Machine-learning estimates, not calculations

F-43m CuI(110) on top of Pm-3m BaSnO3(100) | ML-predicted r²SCAN+rVV10 | work of separation 0.7 J/m²